# Values estimated by a neural network for materials that may not exist

According to ML-r2SCAN, a (131)-oriented Ba₃RhC₄ surface (C2/m) has a surface energy σ of 0.51 J/m². At the ML-r2SCAN level, a (100)-oriented Sc₂ZrS₅ surface (Pnma) shows a surface energy σ of 0.63 J/m².